Estimates, from a fitted model

ML-estimated elastic constant C33 [GPa]
BBi2IO4, 70